Crystal, Symmetry, Case, Method, Remark, Result
MgLiAu4, C2/m, (11-2) surface, an ML model of the study of adsorption in HSE06 (starting from r2SCAN's structures), -, ΔE_S* (HSE06) -0.66 eV
GaN covered by a-BTmO3, -, -, ML-r2SCAN with hybrid band edges, a learned potential made the glass; this method failed a lab check; 4f levels left out, conduction-band edge of BTmO3 above that of GaN 2.83 eV
bilayer MoNiSO6, -, -, ML-r2SCAN+rVV10, this method failed a lab check, ideal work of separation 0.421 J/m2
a-Sn0.62Al0.24Si0.08Ga0.06O1.85, -, -, ML-DFT-r2SCAN, a learned potential made the glass, total dielectric constant (electronic + ionic) 12.4
a-Ge0.92Ti0.08Ox, -, -, ML-DFT-r2SCAN, a learned potential made the glass, E_form -2.17 eV atom⁻¹
Sc6ZnAs2Se3, C2/m, -, ML-DFT-r2SCAN, -, estimated bandgap 0.00 eV
LiSrLaS3, "Pnma, orthorhombic", T = 300 K, ML-r2SCAN+rVV10, -, isotope-pure lattice thermal conductivity (LTC) 2.54 W/(m·K)
a-Te0.78Si0.22, -, -, an ML model of a learned potential, -, volumetric mass density 4.74 g/cm3
Na4Ag2AsP, "Amm2, orthorhombic", -, ML-r2SCAN+rVV10, without LO-TO splitting, ω_max(Γ) 290 cm^-1
CrPt4Cu3, I4/mmm, (112) surface, ML-DFT-r2SCAN, -, surface formation energy 1.98 J/m2
Ni0.66P0.34 metallic glass, -, -, ML-DFT-r2SCAN, a learned potential made the glass, volumetric mass density 7.15 g/cm3
Sr5Nb3O12, R-3, "neutral O vacancy, O-rich", ML-DFT-r2SCAN, -, formation energy E_f 5.98 eV
Na8TiSb4, Fd-3m, -, ML-DFT-HSE06, -, electronic part of the relative permittivity (ε_el) 6.59
monolayer MoSi2N4 on Ni(110), -, -, ML-r2SCAN+rVV10, -, unrelaxed work of separation W_sep 0.78 J/m2
GaN covered by a-Al0.6Zn0.4O1.3, -, -, ML-r2SCAN with hybrid band edges, a learned potential made the glass; this method failed a lab check, conduction-band edge of Al0.6Zn0.4O1.3 above that of GaN 1.35 eV
Zr (zirconium), "P6/mmm, hexagonal", isolated Al solute atom, ML-DFT-r2SCAN, -, enthalpy of solution from the pure element -0.75 eV